Machine-learning estimates, not calculations

Task: estimate the ML-predicted hybrid DFT (HSE06) result for a $\mathrm{Sb_{Si}}$-$\mathrm{Cr_{i}}$ pair in silicon-I.
Answer: binding energy E$_{b}$ for Fermi energy at the conduction band edge (> 0 is attractive) 0.08 eV